Estimates for ideal, clean interfaces

Crystal & Functional & Remark & Work of separation [J/m²] \\
\hline
cubic Cu3TaTe4(110) deposited on monoclinic XeF4(10-2) & ML-r2SCAN+rVV10 & - & 1.52 \\
P-43m Cu3VS4(100) on I41/a CaMoO4(001) & ML-r2SCAN+rVV10 & - & 0.79 \\
tetragonal AlInAs2(112) [zincblende (110)] deposited on tetragonal AlInP2(100) [zincblende (110)] & ML-r2SCAN+rVV10 & - & 1.93 \\
Ba(110) deposited on Ti-terminated TiB2(0001) (aluminium diboride type) & ML-r2SCAN+rVV10 & this method has passed no lab check, and failed one on pairs that react & 1.98 \\